Surrogate-model predictions

{"compound": "polar orthorhombic HfO2", "system": "W on Hf's site next to interstitial Cr", "method": "ML-predicted HSE06", "fixed-charge binding energy for W_Hf(+2) + Cr_i(+4) → W_Hf–Cr_i(+6) [eV]": -0.96}